{"compound": "Tb3AsO7", "space_group": "Cmcm", "method": "ML-DFT (r2SCAN)", "ε_s": 25.7}
{"compound": "orthorhombic Ba2PdF6 (100)/chalcopyrite CuInTe2 (110) heterojunction", "method": "ML-r²SCAN+rVV10 with HSE06 band edges", "hole barrier from Ba2PdF6 into CuInTe2 [eV]": -3.08}
{"compound": "Sc3AgSiS7", "space_group": "#173", "method": "ML-DFT (r2SCAN)", "ε_∞": 7.52}
{"compound": "C4H6N3NaO6", "space_group": "#14", "system": "Na_{H} defect, in the growth regime where the defect forms most readily", "method": "ML-r²SCAN with HSE06 band edges", "remark": "further charges may be stable", "defect formation energy with E_F halfway between the VBM and CBM [eV]": 0.83}